Within ML-DFT-r2SCAN, Zr<sub>6</sub>CuSb<sub>6</sub>Au (P2<sub>1</sub>, No. 4) is found to have a phonon-limited resistivity at 300 K of 46.1 μΩ cm.
Within ML-DFT-r2SCAN, Ag<sub>2</sub>SiTe<sub>3</sub>(100) surface (Cmc2<sub>1</sub>, No. 36) is found to have a surface energy of 0.13 J/m2.
BaCr2RuO6 (P-31m) was studied in ML-r2SCAN+U, where its hole mass equals 3.6 m_e.
Within ML-r2SCAN with hybrid band edges, the a-Zn<sub>0.9</sub>Hf<sub>0.1</sub>O<sub>1.1</sub>/ML MoTe<sub>2</sub> interface (remark: a learned potential made the glass; this method failed a lab check) is found to have an electron barrier of 0.27 eV.